ML estimates for possibly hypothetical materials (not calculations).

ordered Sn1.5Ge1.5As4 [P1] | ML-r²SCAN+rVV10 (remark: without LO-TO splitting) | ω_max(Γ) 278 1/cm